Zr9Ti4B (space group P63/mmc), (10-10) surface by ML-DFT (r2SCAN) => E_ads(F) from r2SCAN -3.13 eV
Co2B(110)/GaSb(110) interface, lattice match 2 by ML-r2SCAN+rVV10 with HSE06 band edges (remark: this method failed a lab check) => E_c − E_F at the interface 0.45 eV